crystal & space group & method & ρ_0λ product [×10⁻¹⁶ Ω m²] \\
\hline
Ru2Rh3Sn2 & R3m & ML-r²SCAN & 15 \\